| formula | space group | system | theory | result |
|---|---|---|---|---|
| BaOsAl3 | Pm-3m | - | ML-r²SCAN | CIELAB lightness L* 69.6 |
| CaCd3(CO3)4 | R32 | - | ML-r²SCAN | effective d33 along the optimum direction 6.6 pC/N |
| Zr3Tl2Pd9S12O8 | P-1 | at 300 K | ML-r²SCAN | 4ph percentage of the scattering rate of heat-carrying modes 15.4 |
| MnCo2 | Pnma | - | ML-r²SCAN | lowest plasma frequency ωp 4.16 eV |